Task: estimate the ML-r2SCAN result for BaSiNi2BiO10 [P21].
Answer: hole effective mass 9.0 m_0

Task: estimate the ML-r2SCAN result for amorphous Si12.8Ba12.4Mg10.2B7.3O53.9N3.4 (remark: a learned potential made the glass).
Answer: DC dielectric constant 9.6

Q: What does ML-r2SCAN give for Na and Ba on each other's sites in NaBa2NpO6 [C2/m] (charge: 0)?
A: The energy cost of swapping two nearby atoms is 1.55 eV.

Task: estimate the ML-HSE06 result for FeHg8Ag2 [C2/m].
Answer: estimated band gap Eg 0.00 eV

Task: estimate the ML-r2SCAN with HSE06's shift result for amorphous indium-germanium-tellurium (23 at.% In, 17 at.% Ge and 60 at.% Te) (remark: a learned potential made the glass; this method failed a lab check).
Answer: estimated Eg (Tauc) 0.66 eV

Task: estimate the ML-RPBE result for the (101) surface of InP3O9 [C2/c].
Answer: RPBE-calculated nitrogen adsorption energy ΔE_N* 2.15 eV

Q: What does an ML model of a dielectric-dependent hybrid + SOC give for the AgTa0.75Nb0.25O3/Sr0.5Pb0.5TiO3 heterojunction, pseudomorphic on Ba0.5Pb0.5Zr0.5Ge0.5O3(001) (remark: this method failed a lab check)?
A: The VBO (AgTa0.75Nb0.25O3 relative to Sr0.5Pb0.5TiO3) is -0.33 eV.

Task: estimate the ML-r2SCAN result for K(H2SO4)(HSO4) [P21/c].
Answer: high-frequency dielectric constant ε∞ (r2SCAN) 2.19

Task: estimate the ML-r2SCAN result for Eu2Th5Se7 [Fm-3m].
Answer: formation energy -1.88 eV/atom

Task: estimate the ML-HSE06 + SOC result for the In0.125Ga0.875As0.0625P0.9375/SiGe (65.625% Ge) heterojunction, pseudomorphic on AlP(001) (remark: this method failed a lab check).
Answer: VBO (In0.125Ga0.875As0.0625P0.9375 relative to Si0.34375Ge0.65625) -0.81 eV

Q: What does an ML model of the study of a defect (r2SCAN+rVV10, against HSE06's band edges) give for interstitial F in Sb2Te3 [C2/m] (remark: further charges may be stable)?
A: The formation energy of the defect with the Fermi level at mid-gap, under growth conditions that favour it is 0.78 eV.

Task: estimate the ML-r2SCAN result for Sc3Zn3Cr3Sn3S16 [Imma].
Answer: formation energy -1.14 eV/atom

Task: estimate the ML-r2SCAN result for AgAlSiS4 [I-4] (temperature: 300).
Answer: lattice contribution to the thermal conductivity at 300 K (directional average, single isotope per element, r2SCAN + BTE) 2.56 W/mK

Q: What does ML-HSE06 give for ThAlPO3N2 [P21/c]?
A: The estimated band gap Eg is 4.95 eV.

Q: What does ML-r2SCAN+rVV10 give for amorphous lanthanum-antimony-sulfur (11 at.% La, 39 at.% Sb and 50 at.% S) (remark: a learned potential made the glass)?
A: The mass density is 4.67 g cm⁻³.

Q: What does ML-HSE06 give for scheelite-type CaSeO4 (remark: without LO-TO splitting)?
A: The highest phonon wavenumber at q = 0 (without LO–TO splitting) is 903 cm^-1.

Q: What does ML-r2SCAN+rVV10 give for amorphous germanium-silicon-antimony-tellurium (31 at.% Ge, 4 at.% Si, 4 at.% Sb and 61 at.% Te) (remark: a learned potential made the glass)?
A: The tensile modulus is 22.8 GPa.

Task: estimate the ML-r2SCAN result for a neutral vacant gallium site (VGa) in FeGa7O12 [P-1] (Ga-rich).
Answer: defect formation enthalpy ΔHf 8.52 eV

Q: What does ML-HSE06 + SOC give for the CdMgS (6.25% Cd)/AlPSb (25% Sb) heterojunction, pseudomorphic on AlP(001) (remark: this method failed a lab check)?
A: The CBO (AlP0.75Sb0.25 relative to Cd0.0625Mg0.9375S) is -0.42 eV.

Task: estimate the ML-r2SCAN+rVV10 result for K2MgSn2S6 [C2/m].
Answer: hole effective mass 1.20 m_0

Q: What does ML-r2SCAN give for amorphous tantalum-titanium-nickel (68 at.% Ta, 20 at.% Ti and 12 at.% Ni) (remark: a learned potential made the glass)?
A: The formation energy per atom is 0.08 eV/atom.

Task: estimate the ML-r2SCAN result for Co in Ti at 550 K.
Answer: grain boundary segregation free energy -0.66 eV

Q: What does ML-r2SCAN give for Ti7WN8 [P4/mmm]?
A: The bulk modulus B is 312 GPa.

Q: What does ML-r2SCAN give for Ni7Si2Sb [I4/mmm]?
A: The bare plasma frequency ωpl is 4.06 eV.

Q: What does ML-r2SCAN+rVV10 give for LiAl3Bi6AsO18 [I4mm]?
A: The formation energy is -1.74 eV/atom.

Task: estimate the ML-r2SCAN+rVV10 result for the (10-10) surface of CaTe [P63mc] (from the bulk band edges).
Answer: ionization potential 5.63 eV

Q: What does ML-HSE06 + SOC give for the InAlN (12.5% In)/Mg0.125Cd0.0625Zn0.8125O heterojunction, pseudomorphic on AlN(0001) (remark: this method failed a lab check)?
A: The VBO (In0.125Al0.875N relative to Mg0.125Cd0.0625Zn0.8125O) is -0.54 eV.

Q: What does ML-r2SCAN+rVV10 with HSE06 band edges give for CuAu(101) on top of fluorite-type ThO2(110)?
A: The n-type Schottky barrier is 3.58 eV.

Q: What does ML-r2SCAN give for K3SmGa3B12Se12I [P6322]?
A: The formation energy is -0.72 eV/atom.

Q: What does ML-r2SCAN give for the NiSi2/β-Ga2O3(001) interface?
A: The interface energy is 0.82 J/m².

Q: What does ML-r2SCAN with HSE06's shift give for amorphous Si22.6Al20.1O21.2N36.1 (remark: a learned potential made the glass; this method failed a lab check)?
A: The estimated Eg (Tauc) is 4.82 eV.

Q: What does ML-r2SCAN+rVV10 give for the (110) surface plane of Li5Bi4S9 [I4/mmm]?
A: The surface energy γ is 0.40 J/m².